a-Ge19S67Se14 was studied in ML-r²SCAN+rVV10 (remark: a learned potential made the glass), where its formation energy equals -0.10 eV/atom.

Within ML-r²SCAN+rVV10, amorphous 42.9SiO2–28.2CaO–13B2O3–15.8ZrO2 (mol%) (remark: a learned potential made the glass) is found to have a formation energy of -3.10 eV/atom.

Within ML-r2SCAN, Fe45Ir23Ni17W15 amorphous alloy (remark: a learned potential made the glass) is found to have a formation energy of 0.11 eV/atom.

a-Si0.72Mg0.28O1.209N0.341 was studied in ML-r²SCAN+rVV10 (remark: a learned potential made the glass), where its formation energy equals -2.51 eV/atom.

Within ML-r²SCAN+rVV10, amorphous 58.6Al2O3–21.6B2O3–19.8SiO2 (mol%) (remark: a learned potential made the glass) is found to have a formation energy of -3.01 eV/atom.

amorphous Si39C52B9 at 2.301 g/cm³ was studied in ML-r²SCAN+rVV10 (remark: a learned potential made the glass), where its formation energy equals 0.35 eV/atom.

Within ML-r²SCAN+rVV10, amorphous Y54Hf25Lu21 oxide (remark: a learned potential made the glass) is found to have a formation energy of -3.77 eV/atom.

amorphous Zr49La37Sr14 oxide was studied in ML-r²SCAN+rVV10 (remark: a learned potential made the glass), where its formation energy equals -3.66 eV/atom.